A fitted model's guesses for known or invented materials (not calculations):

At the ML-DFT (r2SCAN) level, cubic Ti8Cr5Ag [F-43m, No. 216] shows a cohesive energy of the solid of 4.1 eV per atom.